C$_8$H$_4$N$_4$O$_2$Sn (space group #20) by ML-r2SCAN+rVV10 => effective mass of holes in the c direction 4.7 m0
La6Sb3S2Se (space group C2/m) by ML-r2SCAN+rVV10 => elastic stiffness C33 103 GPa